Machine-learning estimates for materials that may not exist (not simulated directly).

ML-DFT-r2SCAN predicts that Dy6NaNdO5Se6 (P21/c) (300 K) has a median phonon MFP for thermal transport of 21 nm.
ML-DFT-r2SCAN gives CuInGeS4 (I-4) (at 300 K) a median phonon MFP for thermal transport of 106 nm.
ML-r²SCAN+rVV10 predicts that Ca3GaP3 (Pnma) (300 K) has a median phonon MFP for thermal transport of 25 nm.
ML-DFT-r2SCAN predicts that Zn2SbN3 (Cmc21) (at 300 K) has a median phonon MFP for thermal transport of 268 nm.
ML-DFT-r2SCAN predicts that BaLa3O7Sc (P212121) (300 K) has a median phonon MFP for thermal transport of 20 nm.
ML-r²SCAN+rVV10 gives F7La2O9Re2Sb (P21/c) (300 K) a median phonon MFP for thermal transport of 12 nm.
ML-DFT-r2SCAN predicts that Ga2InO7Sb (Imma) (300 K) has a median phonon MFP for thermal transport of 25 nm.
ML-r²SCAN+rVV10 predicts that Al2MgTe4 (I-4) (300 K) has a median phonon MFP for thermal transport of 74 nm.
ML-r²SCAN+rVV10 predicts that I3La (Cmcm) (300 K) has a median phonon MFP for thermal transport of 15 nm.
ML-r²SCAN+rVV10 gives GeHgLi2STe3 (P4mm) (300 K) a median phonon MFP for thermal transport of 20 nm.
ML-DFT-r2SCAN gives AgF3Hg (P21/m) (300 K) a median phonon MFP for thermal transport of 3.5 nm.
ML-r²SCAN+U predicts that BaNiPt3O8 (R-3m) (at 300 K) has a median phonon MFP for thermal transport of 43 nm.
ML-DFT-r2SCAN gives O12Sc4Ti3 (R-3) (300 K) a median phonon MFP for thermal transport of 18 nm.
ML-r²SCAN+U gives Br5Cs2FU (Cm) (300 K) a median phonon MFP for thermal transport of 5 nm.
ML-r²SCAN+U gives KMnO6Si2 (Pna21) (300 K) a median phonon MFP for thermal transport of 5 nm.
ML-r²SCAN+U predicts that triple perovskite Ba3CoNb2O9 (300 K) has a median phonon MFP for thermal transport of 22 nm.